* Pd(111) on LaInO3(010) (orthorhombic perovskite structure): ML-r²SCAN+rVV10 with HSE06 band edges n-type barrier height 2.5 eV
* In (I4/mmm), dilute Zr solute: ML-DFT (r2SCAN) E_sol relative to the pure solute element -0.5 eV